LiGaCl4 (P21/c) was studied in ML-r2SCAN+rVV10 and r2SCAN, where its band center of the strongest IR absorption equals 347 1/cm.
Within ML-r2SCAN+rVV10 and r2SCAN, MgBeI4 (I222, orthorhombic) is found to have a band center of the strongest IR absorption of 393 1/cm.